Machine-learning estimates, not calculations

Compound & Method & Remark & Ideal work of separation (W_sep) [J m⁻²] \\
\hline
Fm-3m Pd(110) on P4/nmm BiOBr(001) & ML-predicted r²SCAN+rVV10 & this method failed a lab check: work of separation & 0.8 \\
Pnma PtSi(100) on P4/mmm BaNb4O6(001) & ML-predicted r²SCAN+rVV10 & - & 1.7 \\
film of hexagonal MoSe2(0001) on cubic GeTe(111) & ML-predicted r²SCAN+rVV10 & - & 0.3 \\
I-42d AgGaSe2(101) on Pa-3 RuSe2(100) & ML-predicted r²SCAN+rVV10 & - & 0.8 \\